Machine-learning estimates, not calculations

ML-predicted r2SCAN+rVV10 run on tetragonal dihafnium silicide (101)/orthorhombic diniobium carbide (100) finished: ideal work of separation = 4.2 J m-2
ML-predicted r2SCAN+rVV10 run on cubic NbIr3(110)/hexagonal cadmium(10-10) finished: ideal work of separation = 3.6 J m-2
ML-predicted r2SCAN+rVV10 run on hexagonal palladium monotelluride (10-10)/hexagonal manganese antimonide (10-10) finished: ideal work of separation = 1.6 J m-2
ML-predicted r2SCAN+rVV10 run on hexagonal tantalum diboride (10-11)/cubic FeNi3(111) finished: ideal work of separation = 4.4 J m-2
ML-predicted r2SCAN+rVV10 run on hexagonal Y5Ge3(0001)/hexagonal tungsten diselenide (0001) (remark: this method failed a lab check: work of separation) finished: ideal work of separation = 1.1 J m-2
ML-predicted r2SCAN+rVV10 run on hexagonal molybdenum phosphide (10-10)/tungsten(100) (Im-3m) finished: ideal work of separation = 5.6 J m-2
ML-predicted r2SCAN+rVV10 run on tetragonal iridium oxide (101)/tetragonal dititanium nitride (111) finished: ideal work of separation = 5.6 J m-2
ML-predicted r2SCAN+rVV10 run on Pmmn RuB2(110) on Fm-3m Co2FeAl(100) finished: ideal work of separation = 4.3 J m-2
ML-predicted r2SCAN+rVV10 run on Au(111) on NiGe(111) (MnP structure) (remark: this method has passed no lab check, and failed one on pairs that react) finished: ideal work of separation = 2.2 J m-2
ML-predicted r2SCAN+rVV10 run on cubic TiW(110) [bcc (110)]/hexagonal sodium arsenide (0001) (remark: this method failed a lab check: work of separation) finished: ideal work of separation = 1.1 J m-2
ML-predicted r2SCAN+rVV10 run on cubic cobalt(111)/tetragonal Nb5Te4(100) finished: ideal work of separation = 1 J m-2
ML-predicted r2SCAN+rVV10 run on cubic thallium hexachloroplatinate (111)/trigonal MgAl2C2(0001) finished: ideal work of separation = 1.1 J m-2
ML-predicted r2SCAN+rVV10 run on tetragonal InGaSb2(100) [zincblende (110)]/tetragonal copper gallium sulfide (110) finished: ideal work of separation = 0.5 J m-2
ML-predicted r2SCAN+rVV10 run on orthorhombic scandium monogermanide (010)/tetragonal ditantalum silicide (101) finished: ideal work of separation = 2.9 J m-2
ML-predicted r2SCAN+rVV10 run on F-43m BAs(111)A on Pnma SrZnO2(001) finished: ideal work of separation = 2.7 J m-2
ML-predicted r2SCAN+rVV10 run on cubic strontium fluoride (111)/tetragonal silver indium selenide (110) finished: ideal work of separation = 0.3 J m-2
ML-predicted r2SCAN+rVV10 run on thortveitite-structured yttrium disilicate (110) covered by ruthenium(0001) (remark: this method failed a lab check: a work of adhesion's change between two substrates) finished: ideal work of separation = 1.1 J m-2
ML-predicted r2SCAN+rVV10 run on cubic cesium hydride (110)/orthorhombic strontium pyrotantalate (010) finished: ideal work of separation = 0.6 J m-2
ML-predicted r2SCAN+rVV10 run on orthorhombic TaNi3(010)/tetragonal niobium tetratelluride (111) finished: ideal work of separation = 3.1 J m-2
ML-predicted r2SCAN+rVV10 run on monoclinic zirconium tritelluride (001)/cubic aluminum(100) finished: ideal work of separation = 0.6 J m-2
ML-predicted r2SCAN+rVV10 run on rhombohedral RbDyO2(10-14)/orthorhombic Y3TaO7(100) finished: ideal work of separation = 1.3 J m-2
ML-predicted r2SCAN+rVV10 run on cubic niobium-tin(110)/cubic bismuth ruthenate (110) finished: ideal work of separation = 5.1 J m-2
ML-predicted r2SCAN+rVV10 run on cubic niobium carbide (100)/hexagonal Ru7B3(11-20) finished: ideal work of separation = 3.7 J m-2
ML-predicted r2SCAN+rVV10 run on P-3m1 SiTe2(0001) on P63/mmc Dy(0001) finished: ideal work of separation = 2.4 J m-2
ML-predicted r2SCAN+rVV10 run on tetragonal thorium tetrachloride (101)/tetragonal Ca4As2O(101) finished: ideal work of separation = 0.7 J m-2
ML-predicted r2SCAN+rVV10 run on P-62m TaN(11-20) on P63/mmc MoSe2(0001) (remark: this method failed a lab check: work of separation) finished: ideal work of separation = 0.4 J m-2
ML-predicted r2SCAN+rVV10 run on Cc Cu2GeS3(010) on I-42d ZnGeP2(100) finished: ideal work of separation = 0.8 J m-2
ML-predicted r2SCAN+rVV10 run on tetragonal dicobalt boride (110)/trigonal CaIr2P2(10-10) (remark: this method failed a lab check: work of separation) finished: ideal work of separation = 2.7 J m-2
ML-predicted r2SCAN+rVV10 run on hexagonal rhodium monotelluride (10-11)/hexagonal Ta2AlC(0001) finished: ideal work of separation = 3.9 J m-2
ML-predicted r2SCAN+rVV10 run on hexagonal niobium nitride (10-10)/hexagonal titanium(10-11) finished: ideal work of separation = 4.6 J m-2
ML-predicted r2SCAN+rVV10 run on tetragonal Zr3GeO8(001)/cubic beryllium sulfide (100) finished: ideal work of separation = 2 J m-2
ML-predicted r2SCAN+rVV10 run on trigonal Mg4Nb2O9(0001)/orthorhombic thorium diselenide (001) finished: ideal work of separation = 1.2 J m-2